Surrogate-model predictions

ML-estimated HSE06 predicts that a defect pair of a boron-for-carbon substitution and a germanium-for-silicon substitution (B_{C}–Ge_{Si}) in 3C-SiC has a pairing energy for Fermi energy at the valence band edge (isolated defects minus complex) of 0.19 eV.

ML-predicted HSE06 predicts that a defect pair of an iron-for-silicon substitution and an oxygen vacancy (Fe_{Si}–V_{O}) in low quartz (SiO₂) (remark: shallow levels aren't counted) has an acceptor level (-/0) below E_c of 3.87 eV.

ML-predicted HSE06 predicts that a defect pair of an aluminum-for-titanium substitution and chlorine at an interstitial site (Al_{Ti}–Clᵢ) in anatase TiO₂ (remark: shallow levels aren't counted) has a double acceptor level (2-/-) above E_v of 3.42 eV.

estimated HSE06 predicts that a defect pair of copper at an interstitial site and fluorine at an interstitial site (Cuᵢ–Fᵢ) in monoclinic HfO₂ in P2₁/c, #14 (remark: shallow levels aren't counted) has a double donor level (+/2+) above E_v of 0.99 eV.

surrogate HSE06 gives Ge on Al's site next to interstitial N in α-Al2O3 in R-3c a pairing energy for (Ge_{Al}-Nᵢ)× from Ge_{Al}• + Nᵢ′ (isolated defects minus complex) of 0.86 eV.

ML-HSE06 predicts that a defect pair of hydrogen at an interstitial site and nitrogen at an interstitial site (Hᵢ–Nᵢ) in C in Fd-3m, #227 has a pairing energy for (Hᵢ-Nᵢ)′ from Hᵢ× + Nᵢ′ (isolated defects minus complex) of 2.3 eV.

ML-estimated HSE06 predicts that a defect pair of a hafnium-for-aluminum substitution and a lanthanum-for-aluminum substitution (Hf_{Al}–La_{Al}) in wurtzite AlN has a pairing energy for (Hf_{Al}-La_{Al})• from Hf_{Al}• + La_{Al}× (isolated defects minus complex) of 0.13 eV.

surrogate HSE06 gives a defect pair of a strontium-for-indium substitution and fluorine at an interstitial site (Sr_{In}–Fᵢ) in bixbyite In₂O₃ (remark: shallow levels aren't counted) an acceptor ionization energy (-/0) of 0.89 eV.

estimated HSE06 gives a defect pair of a germanium-for-boron substitution and copper at an interstitial site (Ge_{B}–Cuᵢ) in hexagonal BN (remark: shallow levels aren't counted) an acceptor ionization energy (-/0) of 5.2 eV.

surrogate HSE06 gives a defect pair of a lithium-for-gallium substitution and a gallium vacancy (Li_{Ga}–V_{Ga}) in wurtzite GaN in P6₃mc, #186 a pairing energy for (Li_{Ga}-V_{Ga})• from Li_{Ga}× + V_{Ga}• (isolated defects minus complex) of 1.85 eV.

ML-predicted HSE06 predicts that a defect pair of a boron-for-silicon substitution and a selenium-for-oxygen substitution (B_{Si}–Se_{O}) in Si₂N₂O in Cmc2₁, #36 has a pairing energy for neutral pair from neutral constituents (isolated defects minus complex) of 2.06 eV.

estimated HSE06 predicts that Sn on In's site next to interstitial F in zinc-blende InP in F-43m has a pairing energy for neutral pair from neutral constituents (isolated defects minus complex) of 1.53 eV.

ML-estimated HSE06 predicts that a defect pair of a selenium-for-arsenic substitution and a silicon-for-arsenic substitution (Se_{As}–Si_{As}) in zinc blende GaAs has a pairing energy for Fermi energy at the conduction band edge (isolated defects minus complex) of 0.28 eV.

estimated r2SCAN gives Sb migration by the interstitial mechanism in YOF in R-3m (rhombohedral, charge -1) a migration barrier of 1.25 eV.

ML-HSE06 gives a defect pair of nickel at an interstitial site and the oxygen self-interstitial (Niᵢ–Oᵢ) in monoclinic ZrO₂ in P2₁/c, #14 a pairing energy for (Niᵢ-Oᵢ)••• from Niᵢ•• + Oᵢ• (isolated defects minus complex) of 0.14 eV.

ML-HSE06 gives Te on As's site next to Zn on Al's site in zinc-blende AlAs in F-43m a pairing energy for Fermi energy at the conduction band edge (isolated defects minus complex) of 0.58 eV.

ML-predicted HSE06 predicts that Te on O's site next to W on Ge's site in α-quartz GeO2 in P3121 (remark: shallow levels aren't counted) has a donor level (0/+) above E_v of 3.45 eV.

estimated HSE06 gives Sb on Zn's site next to interstitial Li in wurtzite ZnO in P63mc (remark: shallow levels aren't counted) a triple donor level (2+/3+) above E_v of 1.15 eV.

ML-estimated HSE06 gives a defect pair of chlorine at an interstitial site and fluorine at an interstitial site (Clᵢ–Fᵢ) in C-type Sc₂O₃ a pairing energy for (Clᵢ-Fᵢ)• from Clᵢ• + Fᵢ× (isolated defects minus complex) of 0.93 eV.

ML-estimated HSE06 predicts that a defect pair of a germanium-for-indium substitution and a manganese-for-gallium substitution (Ge_{In}–Mn_{Ga}) in CuAu-type In₀.₅Ga₀.₅As (atomically ordered alloy) has a pairing energy for Fermi energy at the valence band edge (isolated defects minus complex) of 0.13 eV.

estimated r2SCAN predicts that diffusion of interstitial vanadium in zinc blende GaP in F-43m, #216 (charge state 0) has a migration barrier of 1.24 eV.

ML-estimated HSE06 gives a defect pair of a substitutional palladium dopant and nitrogen at an interstitial site (Pd_{Si}–Nᵢ) in diamond cubic Si (remark: shallow levels aren't counted) an acceptor ionization energy (-/0) of 0.75 eV.

ML-predicted HSE06 gives N on O's site next to interstitial Mn in cubic Y2O3 in Ia-3 a pairing energy for (N_{O}-Mnᵢ)•••••• from N_{O}••• + Mnᵢ••• (isolated defects minus complex) of -1.63 eV.